ML-r2SCAN shifted to the HSE06 gap gives CaPtO3 [C2/m] an estimated offset of the absorption onset above the band gap of 0.274 eV.

ML-r2SCAN+rVV10 shifted to the HSE06 gap predicts that K4SnTe4 [P2/m] has an estimated offset of the absorption onset above the band gap of 0.195 eV.

ML-r2SCAN+rVV10 shifted to the HSE06 gap predicts that orthorhombic Sr2MgAs2 [#72] has an estimated offset of the absorption onset above the band gap of 0.210 eV.

ML-r2SCAN shifted to the HSE06 gap with spin–orbit coupling gives tetragonal AgBiCl4 [#88] an estimated offset of the absorption onset above the band gap of 0.080 eV.

ML-r2SCAN+U shifted to the HSE06 gap predicts that perovskite TbRhO3 (remark: 4f levels left out) has an estimated offset of the absorption onset above the band gap of 0.205 eV.

ML-r2SCAN+rVV10 shifted to the HSE06 gap predicts that monoclinic In3P3Se2S14 [#15] has an estimated offset of the absorption onset above the band gap of 0.179 eV.

ML-r2SCAN+rVV10 shifted to the HSE06 gap predicts that orthorhombic P22H34Zn2N2 [#38] has an estimated offset of the absorption onset above the band gap of 0.207 eV.

ML-r2SCAN shifted to the HSE06 gap gives orthorhombic Ag2V3NbS8 [#53] an estimated offset of the absorption onset above the band gap of 0.071 eV.

ML-r2SCAN+rVV10 shifted to the HSE06 gap predicts that triclinic C13H13F2NO5 [#2] has an estimated offset of the absorption onset above the band gap of 0.040 eV.

ML-r2SCAN shifted to the HSE06 gap gives Gd15AcBi16O48 [R3] an estimated offset of the absorption onset above the band gap of 0.227 eV.

ML-r2SCAN shifted to the HSE06 gap predicts that orthorhombic Sr2VO4Br [#57] has an estimated offset of the absorption onset above the band gap of 0.119 eV.

ML-r2SCAN+U shifted to the HSE06 gap predicts that monoclinic CrCu5As2O10 [#12] has an estimated offset of the absorption onset above the band gap of 0.177 eV.

ML-r2SCAN+U shifted to the HSE06 gap predicts that tetragonal Cs3MnF7 [#127] has an estimated offset of the absorption onset above the band gap of 0.838 eV.

ML-r2SCAN shifted to the HSE06 gap predicts that HfMg2TcF12 [P-1] has an estimated offset of the absorption onset above the band gap of 0.167 eV.

ML-r2SCAN shifted to the HSE06 gap gives monoclinic Ca6Si2NH [#14] an estimated offset of the absorption onset above the band gap of 0.085 eV.

ML-r2SCAN+rVV10 shifted to the HSE06 gap gives monoclinic K3Rb2TlBr6 [#12] an estimated offset of the absorption onset above the band gap of 0.073 eV.

ML-r2SCAN shifted to the HSE06 gap gives Na2CaH4 [I4/mmm] an estimated offset of the absorption onset above the band gap of 0.362 eV.

ML-r2SCAN shifted to the HSE06 gap predicts that monoclinic Al72O71N24S [#8] has an estimated offset of the absorption onset above the band gap of 0.663 eV.

ML-r2SCAN+rVV10 shifted to the HSE06 gap gives Cs3Pu2ScS2O4 [P4/n] an estimated offset of the absorption onset above the band gap of 0.050 eV.

ML-r2SCAN+rVV10 shifted to the HSE06 gap predicts that orthorhombic ordered As2NOBr0.5Cl0.5 [#62] has an estimated offset of the absorption onset above the band gap of 0.214 eV.

ML-r2SCAN+rVV10 shifted to the HSE06 gap gives orthorhombic Ni(P2)2F2 [#29] an estimated offset of the absorption onset above the band gap of 0.175 eV.

ML-r2SCAN shifted to the HSE06 gap predicts that K3B7O12 [P-1] has an estimated offset of the absorption onset above the band gap of 0.688 eV.

ML-r2SCAN shifted to the HSE06 gap gives Ra2FeSbO6 [I4/mmm] an estimated offset of the absorption onset above the band gap of 0.327 eV.

ML-r2SCAN+rVV10 shifted to the HSE06 gap gives monoclinic ZnInGaS4 [#11] an estimated offset of the absorption onset above the band gap of 0.201 eV.